Estimates for ideal, clean interfaces

HoS(100) grown on InOF(100)
functional: ML-predicted r2SCAN+rVV10
remark: this method failed a lab check: work of separation
interface separation energy: 2.5 J/m2

YGe3(001) grown on RbSmS2(0001)
functional: ML-predicted r2SCAN+rVV10
remark: this method failed a lab check: work of separation
interface separation energy: 0.29 J/m2

Ca(110) grown on MoN(10-10)
functional: ML-predicted r2SCAN+rVV10
interface separation energy: 2.17 J/m2

KCl(110) covered by W(110)
functional: ML-predicted r2SCAN+rVV10
remark: this method failed a lab check: a work of adhesion's change between two substrates
work of interfacial separation per unit area: 0.58 J/m2

C2/m Ga2O3(100) on I4/mmm Tb2O2Te(103)
functional: ML-predicted r2SCAN+rVV10
interface separation energy: 0.97 J/m2

BaNb7O9(001) grown on PdCoO2(01-15)
functional: ML-predicted r2SCAN+rVV10
interface separation energy: 2.02 J/m2

Co2B(101) grown on Se(10-10)
functional: ML-predicted r2SCAN+rVV10
remark: this method failed a lab check: work of separation
interface separation energy: 2.46 J/m2

Pnma SrHfO3(101) on Fd-3m Ge(100)
functional: ML-predicted r2SCAN+rVV10
interface separation energy: 1.12 J/m2

Pm-3m SrHg(110) on Pnma CaZrO3(100)
functional: ML-predicted r2SCAN+rVV10
remark: this method failed a lab check: work of separation
interface separation energy: 1.22 J/m2

Pb2ZrTiO6(100) [perovskite (110)] grown on Ge(100)
functional: ML-predicted r2SCAN+rVV10
interface separation energy: 1.17 J/m2

Fe(110) grown on V5Si3(100)
functional: ML-predicted r2SCAN+rVV10
interface separation energy: 4.92 J/m2

Ag2F(10-10) grown on SiC2N4(100)
functional: ML-predicted r2SCAN+rVV10
remark: this method failed a lab check: work of separation
interface separation energy: 0.98 J/m2

Pm-3m YZn(100) on Pnma Ni2Si(100)
functional: ML-predicted r2SCAN+rVV10
interface separation energy: 4.01 J/m2

Fd-3m LaRh2(111) on P63/mmc Co(10-11)
functional: ML-predicted r2SCAN+rVV10
interface separation energy: 3.05 J/m2

BaO(100) grown on Li2S(110)
functional: ML-predicted r2SCAN+rVV10
interface separation energy: 0.71 J/m2

Ta2Se3(10-1) grown on CaF2(111)
functional: ML-predicted r2SCAN+rVV10
remark: this method failed a lab check: work of separation
interface separation energy: 0.37 J/m2

Pm-3m HoHg(110) on P-3c1 Mg4Nb2O9(0001)
functional: ML-predicted r2SCAN+rVV10
remark: this method failed a lab check: work of separation
interface separation energy: 1.55 J/m2

P42/mnm RuO2(110) on I-4m2 KGa3(112)
functional: ML-predicted r2SCAN+rVV10
remark: this method failed a lab check: work of separation
interface separation energy: 2.08 J/m2

Pt(111) grown on HoTl(100)
functional: ML-predicted r2SCAN+rVV10
interface separation energy: 4.92 J/m2

Fm-3m Au(111) on Pm-3m BaMoO3(111)
functional: ML-predicted r2SCAN+rVV10
interface separation energy: 2.71 J/m2

LaOBr(001) covered by Ce(111)
functional: ML-predicted r2SCAN+rVV10
remark: this method failed a lab check: a work of adhesion's change between two substrates
work of interfacial separation per unit area: 0.67 J/m2

V3Sn(100) grown on LaPb3(111)
functional: ML-predicted r2SCAN+rVV10
interface separation energy: 1.93 J/m2

K(100) grown on VRh3(100)
functional: ML-predicted r2SCAN+rVV10
interface separation energy: 1.32 J/m2

P4/mmm TiAlN2(001) [rock salt (100)] on P4132 Mo3Al2C(100)
functional: ML-predicted r2SCAN+rVV10
interface separation energy: 3.64 J/m2